These notes report only estimates from a machine-learned model of what the named methods would give, not calculations or measurements. Some random noise has been added.

Based on surrogate r2SCAN, the relaxed film-substrate work of separation for the Mo (110)/Nb2O5 (111) junction incorporating 0.57 ML of nitrogen (remark: not checked against measurements) is estimated at 1.15 J m-2.
Using surrogate r2SCAN, we find that the interfacial work of separation (both surfaces relaxed, impurity retained by the one that binds it more strongly) for an overlayer of Mo (110) on Si-terminated CoSi (111) with oxygen at an areal density of 13.1 nm^-2 at the buried interface (remark: not checked against measurements) is 1.12 J m-2.
Within surrogate r2SCAN, the work of adhesion (energy per area to part the interface into relaxed surfaces, leaving the impurity where the energy is lower) for the Ti (0001)/Sr-terminated SrHfO3 (010) interface with carbon at a coverage of 1/3 ML (remark: not checked against measurements) comes to 1.49 J m-2.
Entry for Sn (100) deposited over 6.0 atoms/nm² of aluminum on ZnO (10-10) (remark: not checked against measurements): surrogate r2SCAN relaxed interfacial work of separation = 1.2 J m-2.
Question: For a film of CuAu (101) on C54-structured TiSi2 (111) with 8.9e14 oxygen atoms per square centimetre at the interface (remark: not checked against measurements), what is the work of separation (relaxed, with the impurity staying on whichever surface gives the lower energy) in surrogate r2SCAN? Answer: 0.6 J m-2.
The surrogate r2SCAN+rVV10 functional places the relaxed separation energy per unit area for Nb-terminated NbB2 (0001) covered first with 4.8e14 fluorine atoms per square centimetre and then with Li (110) (remark: this method has passed no lab check, and failed one on pairs that react) at 1.7 J m-2.
Based on surrogate r2SCAN, the film-substrate work of separation (including relaxation, with the impurity remaining on the surface where it is more stable) for CaF2 (110) covered first with 1.0e15 atoms/cm² of oxygen and then with La (111) (remark: not checked against measurements) is estimated at 1.5 J m-2.
